formula & symmetry & theory & ideal solar cell efficiency for a 0.5 μm thick absorber with direct absorption only [%] \\
\hline
CdMgCa3O5 & P3m1, no. 156 & ML-r²SCAN shifted to the HSE06 gap & 1.1 \\
C5H7N3O4 & P-1, no. 2 & ML-r²SCAN+rVV10 shifted to the HSE06 gap & 0.0 \\
Bi2Rb3CsO5 & Cm, no. 8 & ML-r²SCAN shifted to the HSE06 gap & 0.0 \\
Mg7Ge2O14H6 & P63, no. 173 & ML-r²SCAN shifted to the HSE06 gap & 0.0 \\
ScKSe2 & P63/mmc, no. 194 & ML-r²SCAN+rVV10 shifted to the HSE06 gap & 2.2 \\
MnCs2Cl5 & I4mm, no. 107 & ML-r²SCAN+U+rVV10 shifted to the HSE06 gap & 13.8 \\
VTa3Y4O14 & P-1, no. 2 & ML-r²SCAN shifted to the HSE06 gap & 23.7 \\
RuV2PuRbK2O12 & P2, no. 3 & ML-r²SCAN shifted to the HSE06 gap & 12.1 \\
Ca2Se3 & I41md & ML-r²SCAN+rVV10 shifted to the HSE06 gap & 18.8 \\
K2TaF8 & C2/m, no. 12 & ML-r²SCAN shifted to the HSE06 gap & 0.2 \\
BaBeSbO4F & Cc, no. 9 & ML-r²SCAN shifted to the HSE06 gap & 0.0 \\
FeCrV2O8 & R3, no. 146 & ML-r²SCAN+U shifted to the HSE06 gap & 2.6 \\